Machine-learning estimates, not calculations

cubic BAs [F$\bar{4}$3m, no. 216], Ge$_{B}$–Ti$_{B}$ center by ML-HSE06 → association energy for (Ge$_{B}$–Ti$_{B}$)[+1] formed from Ge$_{B}$[+1] + Ti$_{B}$[0] (energy cost of separating the pair) 0 eV
beta-Si$_3$N$_4$, Ge$_{Si}$–Cr$_{i}$ center by ML-HSE06 → association energy for (Ge$_{Si}$–Cr$_{i}$)[+1] formed from Ge$_{Si}$[0] + Cr$_{i}$[+1] (energy cost of separating the pair) 0.25 eV
polar orthorhombic HfO$_2$ [Pca2$_1$, no. 29], Na$_{Hf}$–Se$_{O}$ center by ML-predicted HSE06 → association energy for (Na$_{Hf}$–Se$_{O}$)[+5] formed from Na$_{Hf}$[+1] + Se$_{O}$[+4] (energy cost of separating the pair) 4.3 eV
InP, Sc$_{In}$–H$_{i}$ center by ML-estimated HSE06 → association energy for (Sc$_{In}$–H$_{i}$)[-1] formed from Sc$_{In}$[0] + H$_{i}$[-1] (energy cost of separating the pair) 0.25 eV
cubic diamond (C), Al$_{C}$–Co$_{i}$ center by ML-HSE06 → association energy for Fermi energy at the conduction band edge (energy cost of separating the pair) 0.23 eV
HfZrO$_4$ [Pc, no. 7], Li$_{Zr}$–Ta$_{Hf}$ center, long-range-ordered alloy by surrogate HSE06 → association energy for (Li$_{Zr}$–Ta$_{Hf}$)[+1] formed from Li$_{Zr}$[0] + Ta$_{Hf}$[+1] (energy cost of separating the pair) 0.31 eV
wurtzite ZnO [P63mc], Ga on Zn's site next to interstitial Ni by surrogate HSE06 → association energy for (Ga$_{Zn}$–Ni$_{i}$)[+2] formed from Ga$_{Zn}$[+1] + Ni$_{i}$[+1] (energy cost of separating the pair) -0.62 eV
4H-SiC, As$_{C}$–S$_{C}$ center by estimated HSE06 → association energy for (As$_{C}$–S$_{C}$)[+1] formed from As$_{C}$[+1] + S$_{C}$[0] (energy cost of separating the pair) -0.03 eV
alpha-quartz SiO$_2$, P$_{Si}$–Cu$_{i}$ center by ML-estimated HSE06 → association energy for (P$_{Si}$–Cu$_{i}$)[0] formed from P$_{Si}$[+1] + Cu$_{i}$[-1] (energy cost of separating the pair) 2.72 eV
Ge, S$_{Ge}$–O$_{i}$ center by ML-estimated HSE06 → association energy for (S$_{Ge}$–O$_{i}$)[+2] formed from S$_{Ge}$[+2] + O$_{i}$[0] (energy cost of separating the pair) 0.46 eV
MgO [Fm-3m], Re on Mg's site next to interstitial Na by surrogate HSE06 → association energy for Fermi energy at mid-gap (energy cost of separating the pair) -0.53 eV
zinc-blende GaP [F-43m], Br on P's site next to a vacancy of P by ML-HSE06 → association energy for Fermi energy at the valence band edge (energy cost of separating the pair) -0.61 eV
cubic In$_2$O$_3$, Li$_{In}$–N$_{O}$ center by estimated HSE06 → association energy for Fermi energy at mid-gap (energy cost of separating the pair) 4.05 eV
diamond cubic Si [Fd-3m], Br on Si's site next to interstitial O by estimated HSE06 → association energy for Fermi energy at the valence band edge (energy cost of separating the pair) 0.3 eV
β-Ga$_2$O$_3$, Ag$_{Ga}$–Li$_{i}$ center by ML-HSE06 → association energy for (Ag$_{Ga}$–Li$_{i}$)[-1] formed from Ag$_{Ga}$[-2] + Li$_{i}$[+1] (energy cost of separating the pair) 1.34 eV
InGaZnO$_4$ [P2/m, no. 10], Be$_{Zn}$–N$_{i}$ center, long-range-ordered alloy by surrogate HSE06 → association energy for neutral defects (energy cost of separating the pair) 0.55 eV
h-BN [P63/mmc], Ge on B's site next to Zn on B's site by ML-predicted HSE06 → association energy for (Ge$_{B}$–Zn$_{B}$)[+1] formed from Ge$_{B}$[+1] + Zn$_{B}$[0] (energy cost of separating the pair) 0.38 eV
α-CaF$_2$, S$_{F}$–Co$_{i}$ center by estimated HSE06 → association energy for (S$_{F}$–Co$_{i}$)[-2] formed from S$_{F}$[-1] + Co$_{i}$[-1] (energy cost of separating the pair) 0.29 eV
GaAs, K$_{i}$–O$_{i}$ center by ML-predicted HSE06 → association energy for (K$_{i}$–O$_{i}$)[+1] formed from K$_{i}$[+1] + O$_{i}$[0] (energy cost of separating the pair) 0.27 eV
sinoite (Si$_2$N$_2$O), I$_{O}$–V$_{O}$ center by ML-predicted HSE06 → association energy for (I$_{O}$–V$_{O}$)[-1] formed from I$_{O}$[-1] + V$_{O}$[0] (energy cost of separating the pair) 0.97 eV
corundum (Al$_2$O$_3$), Nb$_{Al}$–Cu$_{i}$ center by surrogate HSE06 → association energy for neutral defects (energy cost of separating the pair) 2.15 eV
zinc-blende SiGe [F-43m], interstitial Fe next to interstitial Ni, an ordered alloy by ML-predicted HSE06 → association energy for (Fe$_{i}$–Ni$_{i}$)[+1] formed from Fe$_{i}$[+1] + Ni$_{i}$[0] (energy cost of separating the pair) 0.25 eV
AlN, Fe$_{Al}$–Sc$_{Al}$ center by ML-estimated HSE06 → association energy for (Fe$_{Al}$–Sc$_{Al}$)[-1] formed from Fe$_{Al}$[-1] + Sc$_{Al}$[0] (energy cost of separating the pair) 0.16 eV
rhombohedral LaAlO3 [R-3c], Ta on Al's site next to interstitial Cu by surrogate HSE06 → association energy for (Ta$_{Al}$–Cu$_{i}$)[+4] formed from Ta$_{Al}$[+2] + Cu$_{i}$[+2] (energy cost of separating the pair) -0.52 eV